Estimated by a model fitted to DFT

a film of CuScS2(11-20) [P3m1] on LaCuOS(001) [P4/nmm] was studied in ML-estimated r²SCAN+rVV10, where its interfacial work of separation equals 1.2 J m-2.